Properties predicted by machine learning

Na2ZnSnTe4 (space group No. 63), at a temperature of 300 K / ML-r²SCAN+rVV10 / lattice contribution to thermal conductivity in the isotopically pure limit 0.55 W m-1 K-1